Predictions of a model fitted to DFT for possibly hypothetical materials.

When amorphous Ti46Ge30Bi24 oxide is calculated with ML-r2SCAN meta-GGA (remark: a learned potential made the glass), the low-frequency dielectric constant is 19.8.

When Cu4Ti3CO12 in #167 is calculated with ML-HSE06 hybrid DFT, the clamped-ion dielectric permittivity ε(∞) is 5.60.